Estimates, from a fitted model

For each compound: ML-estimated lattice constant a [Å]; ML-estimated formation enthalpy [eV/atom]; ML-estimated thermal conductivity κ [W/(m K)]; ML-estimated atomic volume [Å³]
PtMgP (No. 187) = 5.310 -0.79 11 16.11
Cu₂Li₈Ge₃ (No. 161) = 7.36 -0.33 27 14.56
GaFeLa₃O₇ (No. 173) = 8.91 -3.1 2.0 14.37
HgTe2 (Pa-3) = 7.41 -0.12 0.9 30.9
TaSi₀.₀₈₃P₀.₇₄₇ (No. 109) = 7.97 -0.8 11 15.66
SnS₁.₉₈Se₀.₀₂ (No. 164) = 3.649 -0.52 4.1 22.8
TlMg₂ (No. 225) = 7.70 -0.09 36 23.2
LiCoTe2 (R-3m) = 3.907 -0.53 5.8 20.7